Q: What does ML-r2SCAN and r2SCAN+rVV10 give for C17H15BrO2S (P-1)?
A: The electronic permittivity is 3.1.

Task: estimate the ML-HSEsol result for Mg3Te2Se (R-3c).
Answer: electronic permittivity 7.1

Q: What does ML-HSE06 give for MgBaSi2As4 (I-4)?
A: The electronic permittivity is 9.

Task: estimate the ML-HSE06 result for In2Al3As5 (Cmc21).
Answer: electronic permittivity 9